Estimated by a model fitted to DFT

estimated r²SCAN predicts that diffusion of interstitial Be in tetragonal ZrO₂ (charge state +2) has a migration barrier of 1.22 eV.
estimated HSE06 gives diffusion of interstitial Sb in fluorite-type CaF₂ (charge state +5) a migration barrier of 3.05 eV.
ML-estimated r²SCAN gives the Fe–vacancy pair moving on the Y sublattice in rhombohedral YOF (charge state -3) a migration barrier of 2.9 eV.
ML-estimated r²SCAN predicts that diffusion of interstitial F in ZnTe (charge state +1) has a migration barrier of 0.81 eV.
ML-r²SCAN predicts that H migration by the interstitial mechanism in GeO2 (P3121) (α-quartz, charge -1) has a migration barrier of 0.65 eV.
ML-predicted r²SCAN predicts that the In–vacancy pair moving on the C sublattice in 4H-SiC (charge state +1) has a migration barrier of 6.54 eV.
ML-estimated r²SCAN gives C migration by the vacancy mechanism in HfO2 (P21/c) (monoclinic, on O's site, paired with a vacancy of O, charge +2) a migration barrier of 2.38 eV.
ML-predicted r²SCAN gives diffusion of interstitial Cr in rutile SnO₂ (charge state +1) a migration barrier of 0.4 eV.